monoclinic Ba3Au4Sb4 (C2/m, No. 12), (001) slab / ML-r2SCAN+rVV10 / work function φ 3.52 eV
ScTiRu4AlSi (P4/mmm), (001) surface / ML-r2SCAN / work function φ 3.56 eV
La2AsO2 (I4/mmm), (103) surface / ML-r2SCAN / work function φ 3.13 eV
tetragonal ThMo2Ge2C (P4/mmm, No. 123), (102) slab / ML-r2SCAN / work function φ 3.99 eV
rhombohedral Cd3Mn3O8 (R-3m, No. 166), (0001) slab / ML-r2SCAN+rVV10 / work function φ 3.92 eV
HfTi2N (P4/nmm), (111) surface / ML-r2SCAN / work function φ 3.78 eV
tetragonal Sr21Sc2Ge8Ir14N (P4/mbm, No. 127), (221) slab / ML-r2SCAN / work function φ 2.61 eV
rhombohedral LaNbO (R-3m, No. 166), (10-14) slab / ML-r2SCAN / work function φ 2.71 eV
In32CP31 (P-43m), (331) surface / ML-r2SCAN+rVV10 / work function φ 4.83 eV
tetragonal Y2CuGa8 (P4/mmm, No. 123), (112) slab / ML-r2SCAN / work function φ 4.08 eV
ZrPtAu (P-4m2), (114) surface / ML-r2SCAN / work function φ 4.20 eV
orthorhombic BaN5Ge2 (Immm, No. 71), (150) slab / ML-r2SCAN / work function φ 3.62 eV
SmCoZn (Pnma), (100) surface / ML-r2SCAN / work function φ 2.70 eV
hexagonal W3BC2 (P-6m2, No. 187), (0001) slab / ML-r2SCAN / work function φ 5.17 eV
hexagonal Na2CuSb (P6_3/mmc, No. 194), (0001) slab / ML-r2SCAN / work function φ 1.60 eV
orthorhombic As2Pt3Cd (Pnma, No. 62), (201) slab / ML-r2SCAN / work function φ 4.78 eV